Calculated results with some random noise added

diamond-cubic Ge in Fd-3m, single O interstitial with As at a site normally held by Ge as its nearest neighbour by approximate HSE06 -> binding energy (positive if they attract) (As_Ge(+1) + O_i(0) → As_Ge–O_i(+1)) -0.01 eV
4H-SiC, N_C-N_i complex by approximate HSE06 (remark: N_i can rearrange into a lower defect) -> stabilization energy of the pair in N_C(+1) + N_i(0) → N_C–N_i(+1) 0.2 eV
monoclinic HfO2, one S atom in place of a host O atom with the Y-on-Hf substitution as its nearest neighbour by approximate HSE06 (remark: the host may rearrange around S_O–Y_Hf(+5); S_O–Y_Hf(+5) may not be converged; the host may rearrange around S_O(+6); S_O(+6) may not be converged; a level of S_O–Y_Hf may be missing) -> energy lowering upon pairing, S_O(+6) + Y_Hf(-1) → S_O–Y_Hf(+5) 2.08 eV
wurtzite GaN in P63mc, Sn_Ga-N_i pair by approximate HSE06 -> binding energy for all-neutral constituents 0.75 eV
monoclinic ZrO2, Hf on Zr's site next to N on O's site by approximate HSE06 -> binding energy (positive if they attract) (Hf_Zr(0) + N_O(-1) → Hf_Zr–N_O(-1)) -0.56 eV
diamond cubic Si in Fd-3m, nearest-neighbor pair of an In atom occupying a Si site and In at a Si site by approximate HSE06 -> binding energy (positive if they attract) (between neutral defects) 1.37 eV
hexagonal La2O3, Al on La's site next to N on O's site by approximate HSE06 (remark: the host may rearrange around Al_La–N_O(+7); Al_La–N_O(+7) may not be converged; the host may rearrange around N_O(+7); N_O(+7) may not be converged) -> pair binding energy for a Fermi level at the host's own trapped hole's level 1.15 eV
α-Al2O3, V_Al-V_O pair by approximate HSE06 (remark: v_Al can rearrange into a lower defect) -> fixed-charge binding energy for v_Al(-3) + v_O(+1) → v_Al–v_O(-2) 1.32 eV
MgO in Fm-3m, vacant Mg site and a vacancy left by a missing O atom on neighbouring sites by approximate HSE06 -> binding energy (positive if they attract) (v_Mg(-2) + v_O(+1) → v_Mg–v_O(-1)) 1.26 eV
monoclinic Ga2O3, one Zn atom in place of a host Ga atom as a nearest neighbour of Li on the Ga sublattice by approximate HSE06 -> binding energy, neutral complex from neutral partners 1.12 eV
HfZrO4 in Pc, Al_Hf substitutional defect and the Sr-on-Hf substitution on neighbouring sites, an ordered alloy by approximate HSE06 (remark: the host may rearrange around Al_Hf–Sr_Hf(-1)) -> binding energy (attraction positive) for Al_Hf(-1) + Sr_Hf(0) → Al_Hf–Sr_Hf(-1) 1.28 eV
wurtzite AlN, Ga on Al's site next to a vacancy of Al by approximate HSE06 (remark: Ga_Al–v_Al can rearrange into a lower defect; v_Al can rearrange into a lower defect) -> binding energy of the complex formed via Ga_Al(0) + v_Al(-1) → Ga_Al–v_Al(-1) 0.12 eV
ZrSiO4 in I41/amd, F-on-O substitution immediately neighbouring the Al-on-Si substitution by approximate HSE06 -> binding energy when E_F lies at mid-gap 1.82 eV
bixbyite Y2O3, N_O-Si_Y pair by approximate HSE06 -> binding energy (attraction positive) for N_O(-1) + Si_Y(+1) → N_O–Si_Y(0) 0.59 eV
bixbyite In2O3, H_i interstitial beside an extra, interstitial fluorine atom by approximate HSE06 (remark: F_i can rearrange into a lower defect) -> neutral complex dissociation energy 2.9 eV
α-quartz GeO2, N_O-N_O complex by approximate HSE06 -> binding energy associated with N_O(-1) + N_O(-1) → N_O–N_O(-2) -0.13 eV